Estimated by a model fitted to DFT

At the ML-estimated r2SCAN+rVV10 level, Ag2BaS2 (10-11) on boron phosphide (110) shows a separation work of 0.6 J/m^2.
According to ML-estimated r2SCAN+rVV10, tin selenide (100) (Pnma) on RbHoSe2 (10-14) has a separation work of 0.5 J/m^2.
At the ML-estimated r2SCAN+rVV10 level, Ag3Sn (100) on MgMoN2 (0001) (remark: this method failed a lab check: work of separation) shows a separation work of 1.8 J/m^2.
At the ML-estimated r2SCAN+rVV10 level, tungsten disilicide (001) on magnesium antimonate (001) (remark: this method failed a lab check: work of separation) shows a separation work of 3.9 J/m^2.
According to ML-estimated r2SCAN+rVV10, silver bromide (111) on calcium sulfate (100) has a separation work of 0.3 J/m^2.
At the ML-estimated r2SCAN+rVV10 level, Pnma LaInO3(100) on I-42d AgInS2(110) shows a separation work of 1.1 J/m^2.
At the ML-estimated r2SCAN+rVV10 level, cobalt monoboride (210) on Ce2N2Se (01-11) (remark: this method failed a lab check: work of separation) shows a separation work of 1.9 J/m^2.
According to ML-estimated r2SCAN+rVV10, Fm-3m Rh2P(110) on P-3m1 Ag2F(10-10) has a separation work of 1.7 J/m^2.
According to ML-estimated r2SCAN+rVV10, gold (100) on K3OI (100) (remark: this method failed a lab check: work of separation) has a separation work of 1.1 J/m^2.
At the ML-estimated r2SCAN+rVV10 level, holmium (10-10) on PtSn (10-10) shows a separation work of 3.1 J/m^2.
According to ML-estimated r2SCAN+rVV10, potassium (110) in contact with zirconium nitride (110) (remark: this method has passed no lab check, and failed one on pairs that react) has an ideal work of separation (W_sep) of 1 J/m^2.
At the ML-estimated r2SCAN+rVV10 level, cubic germanium telluride (100) on AgLaOS (102) shows a separation work of 1 J/m^2.
According to ML-estimated r2SCAN+rVV10, TaIr3 (110) on La3TaO7 (001) (remark: this method failed a lab check: work of separation) has a separation work of 2.8 J/m^2.
According to ML-estimated r2SCAN+rVV10, I4/m Ti4O5(100) on Fm-3m Rh(100) has a separation work of 4.2 J/m^2.
According to ML-estimated r2SCAN+rVV10, YbIn (100) on HoRh (110) has a separation work of 2.4 J/m^2.
At the ML-estimated r2SCAN+rVV10 level, pentatitanium trisilicide (10-10) on trimolybdenum silicide (100) shows a separation work of 4.4 J/m^2.